Surrogate-model predictions

* α-aluminum(III) oxide (R-3c), Ca substituting for Al adjacent to Sc substituting for Al: estimated HSE (remark: shallow levels aren't counted) (2+/+) charge transition level above the VBM 0.18 eV
* HfO2 (Pca21), S on O's site next to W on Hf's site: estimated HSE (remark: shallow levels aren't counted) (4+/2+) charge transition level above the VBM 1.49 eV
* rutile titanium(IV) oxide, Al substituting for Ti adjacent to a Ni interstitial defect: ML-estimated HSE (remark: shallow levels aren't counted) (2+/+) charge transition level above the VBM 0.33 eV
* monoclinic ZrO2 (P21/c), B on Zr's site next to N on O's site: estimated HSE (remark: shallow levels aren't counted) (4+/3+) charge transition level above the VBM 1.2 eV
* HfZrO4 (hafnium zirconate) (Pc), Ca substituting for Zr adjacent to P substituting for Zr, ordered alloy: estimated HSE (remark: shallow levels aren't counted) (3−/5−) charge transition level above the VBM 5.23 eV
* cubic boron nitride, F substituting for N adjacent to S substituting for N: ML-estimated HSE (remark: shallow levels aren't counted) (+/0) charge transition level above the VBM 4.79 eV
* 4H-SiC (P63mc), Al on Si's site next to Li on C's site: ML-predicted HSE (remark: shallow levels aren't counted) (+/0) charge transition level above the VBM 1.03 eV
* cubic diamond (carbon), Ge substitutional adjacent to a Mn substitutional: estimated HSE (remark: shallow levels aren't counted) (3+/2+) charge transition level above the VBM 0.06 eV
* quartz (silicon(IV) oxide) (P3221), C substituting for O adjacent to Fe substituting for Si: ML-predicted HSE (remark: shallow levels aren't counted) (+/0) charge transition level above the VBM 3.63 eV
* hexagonal La2O3 (P-3m1), As on La's site next to F on O's site: ML-HSE (remark: shallow levels aren't counted) (−/3−) charge transition level above the VBM 4.28 eV
* wurtzite aluminium nitride (P63mc), As substituting for N adjacent to Si substituting for Al: ML-predicted HSE (remark: shallow levels aren't counted) (2+/+) charge transition level above the VBM 0.59 eV
* zinc-blende SiGe, C substituting for Si adjacent to Pd substituting for Ge, ordered alloy: estimated HSE (remark: shallow levels aren't counted) (0/−) charge transition level above the VBM 0.65 eV